Compound & Theory & Remark & Work of separation [J/m²] \\
\hline
Mo(110) on PtSi(210) (MnP structure) & ML-r²SCAN+rVV10 & this method failed a lab check & 3.75 \\
Pt(111) deposited on rock salt-type VC(001) & ML-r²SCAN+rVV10 & this method failed a lab check & 2.98 \\
Fe(110) deposited on β-YF3-type YF₃(001) & ML-r²SCAN+rVV10 & this method failed a lab check & 0.90 \\
Cr(110) deposited on CuAl2-type Ni₂B(101) & ML-r²SCAN+rVV10 & this method failed a lab check & 4.54 \\